Properties predicted by machine learning for possibly hypothetical materials.

- BaSr2SiI2 (space group Fddd): ML-r2SCAN high-frequency dielectric constant ε∞ (r2SCAN) 7.58
- orthorhombic Tl2Cu2ZrTe4 (thallium copper zirconium telluride) (space group C222, no. 21): ML-r2SCAN high-frequency dielectric constant ε∞ (r2SCAN) 10.8